## Sc5Ta5Zn8Rh2 (P4/mmm)
ML-DFT-r2SCAN results
ω$_p$: 2.74 eV

## Zr10GaSnAu3 (Cm)
ML-DFT-r2SCAN results
ω$_p$: 2.22 eV

## Mn$_2$Ga$_3$ (I4/mmm)
ML-DFT-r2SCAN results
ω$_p$: 4.23 eV

## La4In4Ni2Ge5 (P-1)
ML-DFT-r2SCAN results
ω$_p$: 2.31 eV

## Fe2CoPt9 (P31c)
ML-DFT-r2SCAN results
ω$_p$: 4.69 eV

## Nb$_8$Zn (I4/mmm)
ML-DFT-r2SCAN results
ω$_p$: 4.80 eV

## Sc$_3$Mg$_2$Hf$_2$ (Cmmm)
ML-DFT-r2SCAN results
ω$_p$: 2.56 eV

## Sc2Mn2Zn2Cu3 (Pmma)
ML-DFT-r2SCAN results
ω$_p$: 2.88 eV

## W$_3$Ti$_4$ (I4/mmm)
ML-DFT-r2SCAN results
ω$_p$: 4.12 eV

## Ca3Ni2Ge7 (Cmmm)
ML-DFT-r2SCAN results
ω$_p$: 4.61 eV

## Os$_5$Ga$_2$Al$_2$ (Imma)
ML-DFT-r2SCAN results
ω$_p$: 3.80 eV

## HoIrIn (P$\bar{6}$2m)
ML-DFT-r2SCAN results
ω$_p$: 3.33 eV

## Sr$_4$Ca$_3$NbMo$_2$Rh$_2$ (P4/mmm)
ML-DFT-r2SCAN results
ω$_p$: 2.50 eV

## Ba$_6$AuS (P$\bar{3}$1m)
ML-r2SCAN+rVV10 results
ω$_p$: 1.56 eV

## Y$_3$RhCu$_2$ (P4/mmm)
ML-DFT-r2SCAN results
ω$_p$: 4.84 eV

## Sc$_4$HfNi$_5$ (P4/mmm)
ML-DFT-r2SCAN results
ω$_p$: 5.51 eV